Output of a DFT surrogate for known or invented materials (not calculations).

[ML-r2SCAN+rVV10 with HSE06 band edges] cubic GaN (110) covered by rutile CoF2 (101), fit 2: valence band discontinuity ΔE_v (positive if higher in CoF2) = -0.51 eV
[ML-r2SCAN+rVV10] BeAl2Sn2N4(11-21) slab (P3m1, No. 156): surface energy per unit area = 1.28 J/m2